Every entry in this file is a machine-learned estimate of what the listed functional would return, not a calculated or measured result. Some random noise has been added.

The short answer is that the ML-estimated r²SCAN segregation energy (minimum dopant energy over interface sites minus its energy within the semiconductor) for an extra ruthenium atom between lattice sites at the junction of Sc₃Si₅ and Ge(001) (remark: an idealized interface) is -3.48 eV.
Based on ML-estimated HSE06, the binding energy (positive if they attract) (between neutral defects) for the aluminum–hydrogen complex (Al_Ge–H_Ge) in Ge is estimated at 1.0 eV.
The ML-estimated HSE06 value of the binding energy (positive if they attract) (between neutral defects) for Ag on Ge's site next to vanadium on Ge's site in diamond-cubic Ge (Fd-3m) is 0.7 eV.
Applied to the Mn_i defect placed at the BaGe₆-on-Si(110) interface (remark: an idealized interface), ML-estimated r²SCAN gives the segregation energy per dopant atom as about -1.08 eV.
In this work, the binding energy of the complex for neutral defects (energy cost of separating the pair) for a defect pair of a Hf substitutional on Si and a vanadium substitutional on Ge in zinc-blende SiGe (F-43m, an ordered alloy) at the ML-estimated HSE06 level is 1.6 eV.
ML-estimated r²SCAN+rVV10 puts the relaxed work of adhesion for a layer of Sb(0001) on a substrate of TaN-ended TaN(112̄1) (ε-TaN structure) with 4.3 atoms of chlorine per square nanometre sandwiched between them (remark: this method has passed no lab check, and failed one on pairs that react) at 0.2 J/m2.
What does ML-estimated r²SCAN+rVV10 give for the interfacial work of separation (both surfaces relaxed, impurity retained by the one that binds it more strongly) of Ni(111)/Si₃N₄(0001) (β-silicon nitride structure) with a sheet density of 6.0e14 chlorine atoms per cm² between film and substrate (remark: this method failed its lab check)? 0.45 J/m2.
Q: What is the ML-estimated HSE06 binding energy (positive if they attract) (between neutral defects) for Zr incorporated on the Si sublattice adjacent to a W interstitial in 4H-SiC (No. 186)? A: 0.8 eV.
ML-estimated r²SCAN puts the relaxed separation work (lower of the values for leaving the impurity on the film or on the substrate) for the Ta(110)/Ta₂O₅(100) (B-type pentoxide structure) boundary decorated with fluorine at a dose of 1.0e15 cm^-2 (remark: not checked against measurements) at 0.3 J/m2.
The value we adopt for the ML-estimated HSE06 pair binding energy (positive means attraction) for neutral defects of the Mg–Ta complex (Mg$_\text{Ge}$–Ta$_\text{Ge}$) in zinc-blende Si$_{0.5}$Ge$_{0.5}$ (atomically ordered alloy) is about 1.1 eV.
Density functional theory with ML-estimated HSE06 puts the association energy for neutral defects (> 0 is attractive) for the La_Ge-Cr_Si complex in zinc-blende SiGe (an ordered alloy) at 2.3 eV.
Within the ML-estimated HSE06 approximation, the pairing energy for neutral defects (positive means attraction) for a Mn–N defect pair (Mn_i–N_O) in HfZrO4 (Pc, No. 7, ordered arrangement of the alloy atoms) takes the value about 3.7 eV.
With ML-estimated r²SCAN+rVV10, the work of separation after relaxation for the interface between Sn(100) and MoO₂(1̄01) (tugarinovite structure) containing 1/2 ML of hydrogen (remark: this method has passed no lab check, and failed one on pairs that react) is 0.5 J/m2.
